Approximate values from a learned model for possibly hypothetical materials (not calculations):

hexagonal Rb<sub>3</sub>Nb<sub>2</sub>Br<sub>9</sub> in P6<sub>3</sub>/mmc, no. 194
functional: ML-r2SCAN+rVV10
average phonon frequency: 108 1/cm

Sr2Hg3P2O8 in C2/m
functional: ML-r2SCAN
average phonon frequency: 371 1/cm

triclinic NaIn<sub>2</sub>N<sub>2</sub>H<sub>11</sub> in P-1, no. 2
functional: ML-r2SCAN+rVV10
average phonon frequency: 1035 1/cm

Cs2Ba2O3 in I213
functional: ML-r2SCAN+rVV10
average phonon frequency: 150 1/cm

cubic Cs<sub>2</sub>ReH<sub>6</sub> in Fm-3m, no. 225
functional: ML-r2SCAN+rVV10
average phonon frequency: 733 1/cm

monoclinic Ra<sub>2</sub>MoF<sub>8</sub> in C2/m, no. 12
functional: ML-r2SCAN+U
average phonon frequency: 232 1/cm

trigonal Sr<sub>4</sub>PbO<sub>4</sub> in P3, no. 143
functional: ML-r2SCAN+rVV10
average phonon frequency: 207 1/cm

orthorhombic ZnIn<sub>2</sub>Se<sub>3</sub>S in P2<sub>1</sub>2<sub>1</sub>2<sub>1</sub>, no. 19
functional: ML-r2SCAN+rVV10
average phonon frequency: 156 1/cm

monoclinic CaB<sub>2</sub>N<sub>2</sub>H<sub>11</sub> in P2<sub>1</sub>/c, no. 14
functional: ML-r2SCAN+rVV10
average phonon frequency: 1122 1/cm

monoclinic V(SeS<sub>3</sub>)F in P2<sub>1</sub>/c, no. 14
functional: ML-r2SCAN
average phonon frequency: 238 1/cm

cubic NiZn<sub>4</sub>S<sub>8</sub> in F-43m, no. 216
functional: ML-r2SCAN
average phonon frequency: 209 1/cm

monoclinic TaV<sub>2</sub>Bi<sub>2</sub>P<sub>6</sub>Au in Cm, no. 8
functional: ML-r2SCAN
average phonon frequency: 217 1/cm